Surrogate-model predictions

ML-r²SCAN+rVV10 gives Bi(0001) on top of rock salt-type NbN(110) (remark: this method has passed no lab check, and failed one on pairs that react) a work of separation of 1.3 J/m².
ML-r²SCAN+rVV10 gives La(001) on top of orthorhombic perovskite-type LaScO3(001) (remark: this method failed a lab check: a work of adhesion's change between two substrates) a work of separation of 1.4 J/m².
ML-r²SCAN+rVV10 predicts that V(110) on top of Sr-ended orthorhombic perovskite-type SrSnO3(010) (remark: this method failed a lab check: a work of adhesion's change between two substrates) has a work of separation of 1.56 J/m².
ML-r²SCAN+rVV10 gives BaF2(111) covered by MgPd(110) (remark: this method failed a lab check: work of separation) a work of separation of 0.52 J/m².
ML-r²SCAN+rVV10 predicts that Cd(0001) on top of Hf-ended aluminium diboride-type HfB2(0001) (remark: this method has passed no lab check, and failed one on pairs that react) has a work of separation of 3.1 J/m².
ML-r²SCAN+rVV10 predicts that AlInP2(112) [zincblende (110)] covered by Ge(110) has a work of separation of 2.11 J/m².
ML-r²SCAN+rVV10 predicts that V(110) on RuO2(110) (rutile structure) (remark: this method has passed no lab check, and failed one on pairs that react) has a work of separation of 5.86 J/m².
ML-r²SCAN+rVV10 gives YGa2(0001) covered by RuAl(100) a work of separation of 4.7 J/m².
ML-r²SCAN+rVV10 gives AgInO2(01-12) covered by TiRu(100) (remark: this method failed a lab check: work of separation) a work of separation of 3.14 J/m².
ML-r²SCAN+rVV10 gives W5Si3(101) covered by V5Si3(101) a work of separation of 5.04 J/m².
ML-r²SCAN+rVV10 predicts that MgPd(110) covered by TiSi(110) has a work of separation of 2.4 J/m².
ML-r²SCAN+rVV10 gives BaTe2(100) covered by BaMg2Bi2(10-11) a work of separation of 0.51 J/m².
ML-r²SCAN+rVV10 predicts that CaIr2P2(10-10) covered by NbSi2(10-10) (remark: this method failed a lab check: work of separation) has a work of separation of 2.61 J/m².
ML-r²SCAN+rVV10 gives Pnma SrY2O4(001) on Pmc21 ScAlN2(010) [wurtzite (10-10)] a work of separation of 2.1 J/m².
ML-r²SCAN+rVV10 gives Im-3m Na(100) on Cmc21 BaMgF4(010) (remark: this method failed a lab check: work of separation) a work of separation of 0.41 J/m².
ML-r²SCAN+rVV10 predicts that TiSi(210) covered by Co2B(101) has a work of separation of 3.84 J/m².